Estimates for ideal, clean interfaces

Within ML-r2SCAN+rVV10, a hcp Lu(10-11)/hexagonal Zr5Al3C(10-11) stack is found to have a work of separation per unit area of 3 J m-2.